Estimates for ideal, clean interfaces

I4/mcm Hf2Ge(211) on P63/mmc Cd(0001) | ML-estimated r²SCAN+rVV10 | work of separation: 1.92 J/m²
Cmcm InI(010) deposited on Fmmm Rb$_2$P$_3$(001) | ML-estimated r²SCAN+rVV10 | work of separation: 0.34 J/m²
I4/mcm Ta$_2$Si(112) deposited on Fddd InOF(100) | ML-estimated r²SCAN+rVV10 (remark: this method failed a lab check: work of separation) | work of separation: 3.3 J/m²
P6$_3$/mcm Ta$_5$N$_6$(0001) deposited on P6$_3$/mmc Pt$_2$B(0001) | ML-estimated r²SCAN+rVV10 | work of separation: 3.65 J/m²
Fd-3m ZrW$_2$(111) deposited on R-3m AgScO$_2$(0001) | ML-estimated r²SCAN+rVV10 (remark: this method failed a lab check: work of separation) | work of separation: 4.14 J/m²
P4/nmm ZrS(001) deposited on P4mm PbTiO$_3$(100) | ML-estimated r²SCAN+rVV10 (remark: this method failed a lab check: work of separation) | work of separation: 0.83 J/m²
Si-terminated Ti$_3$SiC$_2$(0001) covered by Ir(111) | ML-estimated r²SCAN+rVV10 (remark: this method has passed no lab check, and failed one on pairs that react) | work of separation: 4.93 J/m²
Fm-3m La(110) deposited on Pnma Ni$_3$B(010) | ML-estimated r²SCAN+rVV10 | work of separation: 3.7 J/m²
P-3m1 Ti$_2$O(10-10) deposited on P6$_3$/mmc Hf$_3$Al$_3$C$_5$(0001) | ML-estimated r²SCAN+rVV10 | work of separation: 3.8 J/m²
Fm-3m Ag(100) on Fm-3m NaCl(110) | ML-estimated r²SCAN+rVV10 (remark: this method failed a lab check: work of separation) | work of separation: 0.48 J/m²
P-3m1 Ba$_3$MgNb$_2$O$_9$(01-11) deposited on P-4m2 AlInAs$_2$(100) [zincblende (110)] | ML-estimated r²SCAN+rVV10 | work of separation: 0.94 J/m²
P-3m1 Pr$_2$O$_2$S(01-11) deposited on P4$_2$/mmc PtS(110) | ML-estimated r²SCAN+rVV10 | work of separation: 1.06 J/m²
Sn(100) on Sn-ended Zr2SnC(0001) (211 MAX structure) | ML-estimated r²SCAN+rVV10 (remark: this method has passed no lab check, and failed one on pairs that react) | work of separation: 1.52 J/m²
LaScO$_3$(100) covered by Tl(0001) | ML-estimated r²SCAN+rVV10 (remark: this method failed a lab check: a work of adhesion's change between two substrates) | work of separation: 0.63 J/m²
Fd-3m PrPt2(100) on Fm-3m Al(100) | ML-estimated r²SCAN+rVV10 | work of separation: 3.49 J/m²
I4/mmm In(110) deposited on Fm-3m Rb$_2$Se(110) | ML-estimated r²SCAN+rVV10 (remark: this method failed a lab check: work of separation) | work of separation: 0.56 J/m²
P6$_3$/mmc Cd(10-11) deposited on I-42d AgInSe$_2$(101) | ML-estimated r²SCAN+rVV10 (remark: this method failed a lab check: work of separation) | work of separation: 0.87 J/m²
P-62m TaN(10-11) deposited on Fm-3m HfC(100) | ML-estimated r²SCAN+rVV10 | work of separation: 2.18 J/m²
R-3m CdCN$_2$(01-12) deposited on Pnma Sr$_3$GeO(100) | ML-estimated r²SCAN+rVV10 | work of separation: 1.04 J/m²
I4/mmm BaO$_2$(001) deposited on P4/nmm BaHfN$_2$(001) | ML-estimated r²SCAN+rVV10 | work of separation: 0.75 J/m²
P4/nmm SmSF(001) deposited on Fm-3m SrSe(100) | ML-estimated r²SCAN+rVV10 | work of separation: 0.39 J/m²
P-3m1 Ta2C(0001) on C2/m NbAs2(001) | ML-estimated r²SCAN+rVV10 | work of separation: 4.26 J/m²
Cmcm ScGe(001) on Fd-3m LuIr2(111) | ML-estimated r²SCAN+rVV10 | work of separation: 3.47 J/m²
Fm-3m ZrO$_2$(110) deposited on Fd-3m Lu$_2$Ti$_2$O$_7$(110) | ML-estimated r²SCAN+rVV10 | work of separation: 1.96 J/m²
Pm-3m CoAl(100) deposited on I4/mmm CaO$_2$(001) | ML-estimated r²SCAN+rVV10 (remark: this method failed a lab check: work of separation) | work of separation: 6.57 J/m²
Fddd TiGe2(111) on I4/mmm Rb2HgO2(001) | ML-estimated r²SCAN+rVV10 (remark: this method failed a lab check: work of separation) | work of separation: 0.39 J/m²
TiB(210) covered by Au(111) | ML-estimated r²SCAN+rVV10 (remark: this method has passed no lab check, and failed one on pairs that react) | work of separation: 2.88 J/m²
CuZn(110) on MgCO3(10−14) (calcite structure) | ML-estimated r²SCAN+rVV10 (remark: this method failed a lab check: a work of adhesion's change between two substrates) | work of separation: 0.46 J/m²
Fm-3m Ca(110) deposited on Cmce BaSiN$_2$(010) | ML-estimated r²SCAN+rVV10 (remark: this method failed a lab check: work of separation) | work of separation: 0.55 J/m²
Cmcm Nb$_2$B$_3$(010) deposited on P6$_3$mc AlN(10-10) | ML-estimated r²SCAN+rVV10 (remark: this method failed a lab check: work of separation) | work of separation: 2.65 J/m²
Pnma TiB(210) deposited on P6$_3$/mmc TaS$_2$(0001) | ML-estimated r²SCAN+rVV10 | work of separation: 1.91 J/m²
P4/mmm FePt(101) deposited on Fd-3m HfMo$_2$(110) | ML-estimated r²SCAN+rVV10 | work of separation: 4.08 J/m²